cubic ZrPtGe (F-43m, No. 216); ML-DFT (r2SCAN); estimated band-gap deformation potential dE_g/d ln V -1.3 eV
triclinic Mg5Sb4O15 (P1, No. 1); ML-DFT (r2SCAN); estimated band-gap deformation potential dE_g/d ln V -7.6 eV
LaY19Cr3O39 (R-3); ML-DFT (r2SCAN); estimated band-gap deformation potential dE_g/d ln V -0.1 eV
monoclinic NaFeTiO5 (C2/c, No. 15); ML-r²SCAN+U; estimated band-gap deformation potential dE_g/d ln V -2.1 eV
monoclinic AgGaGe2O6 (P2_1, No. 4); ML-DFT (r2SCAN); estimated band-gap deformation potential dE_g/d ln V 1.4 eV
monoclinic LaCoInTe3 (P2_1, No. 4); ML-r²SCAN+rVV10; estimated band-gap deformation potential dE_g/d ln V 2.7 eV
tetragonal AgSc2CuO2S2 (P-4m2, No. 115); ML-DFT (r2SCAN); estimated band-gap deformation potential dE_g/d ln V -4.2 eV
rhombohedral C12H28Br12Cu6N4Cd (R-3, No. 148); ML-r²SCAN+rVV10; estimated band-gap deformation potential dE_g/d ln V -1.4 eV
orthorhombic MgBe3Ni4O8 (Fdd2, No. 43); ML-DFT (r2SCAN); estimated band-gap deformation potential dE_g/d ln V 0.2 eV
orthorhombic LaPS3 (Pna2_1, No. 33); ML-DFT (r2SCAN); estimated band-gap deformation potential dE_g/d ln V 1.7 eV
monoclinic BaSrSiS4 (C2/c, No. 15); ML-r²SCAN+rVV10; estimated band-gap deformation potential dE_g/d ln V 1.2 eV
monoclinic AlSc3Te6 (P2_1/m, No. 11); ML-DFT (r2SCAN); estimated band-gap deformation potential dE_g/d ln V 1.7 eV
triclinic Sr5Ti3Sn11Pb12O45 (P-1, No. 2); ML-DFT (r2SCAN); estimated band-gap deformation potential dE_g/d ln V -0.3 eV
Ti2CO2 (C2/c); ML-DFT (r2SCAN); estimated band-gap deformation potential dE_g/d ln V 0.9 eV
monoclinic In2MoO5 (P2_1/c, No. 14); ML-r²SCAN+U; estimated band-gap deformation potential dE_g/d ln V -0.5 eV
C14H12CuN4S4 (P21/c); ML-r²SCAN+rVV10; estimated band-gap deformation potential dE_g/d ln V 0.1 eV
monoclinic La2ZnF8 (C2/m, No. 12); ML-DFT (r2SCAN); estimated band-gap deformation potential dE_g/d ln V -1.9 eV
trigonal Ca3CdGe5O14 (P321, No. 150); ML-DFT (r2SCAN); estimated band-gap deformation potential dE_g/d ln V -3.0 eV
monoclinic Ba8MnCo3F25 (C2/c, No. 15); ML-r²SCAN+U; estimated band-gap deformation potential dE_g/d ln V 1.2 eV
monoclinic AcGeNbO6 (C2, No. 5); ML-DFT (r2SCAN); estimated band-gap deformation potential dE_g/d ln V -0.4 eV
tetragonal CaAl4As2O12 (I4/m, No. 87); ML-DFT (r2SCAN); estimated band-gap deformation potential dE_g/d ln V -9.0 eV
orthorhombic Be6Zn3Hg2Te9Se2 (P2_12_12_1, No. 19); ML-r²SCAN+rVV10; estimated band-gap deformation potential dE_g/d ln V 0.1 eV
CuIrO4 (P2/c); ML-r²SCAN+U; estimated band-gap deformation potential dE_g/d ln V 1.0 eV